Estimated by a model fitted to DFT

ML-r2SCAN+rVV10 gives F-43m ZrCoBi(100) on I-42d CdSnAs2(100) a work of separation of 1.47 J m⁻².
ML-r2SCAN+rVV10 gives the Sn(100) [I4₁/amd]/Ba₃Nb₂O₈(011̄2) [R3̄m] interface (remark: this method failed a lab check: work of separation) a work of separation of 0.53 J m⁻².
ML-r2SCAN+rVV10 predicts that the LaBi(100) [Fm3̄m]/TiTe₂(0001) [P3̄m1] interface has a work of separation of 0.67 J m⁻².
ML-r2SCAN+rVV10 gives the Ta(110) [Im3̄m]/Mo₂C(101) [Pbcn] interface a work of separation of 4.97 J m⁻².
ML-r2SCAN+rVV10 gives the YCuS₂(100) [Pnma]/Ge(100) [Fd3̄m] interface a work of separation of 0.89 J m⁻².
ML-r2SCAN+rVV10 gives the ScNi₂(111) [Fd3̄m]/Hf₃Al₃C₅(0001) [P6₃/mmc] interface a work of separation of 3.72 J m⁻².
ML-r2SCAN+rVV10 gives the CuInSe₂(110) [I4̄2d]/LiAlSi(110) [F4̄3m] interface a work of separation of 1.54 J m⁻².
ML-r2SCAN+rVV10 gives the Bi₂Ir₂O₇(110) [Fd3̄m]/YCrO₃(100) [Pnma] interface (remark: this method failed a lab check: work of separation) a work of separation of 1.68 J m⁻².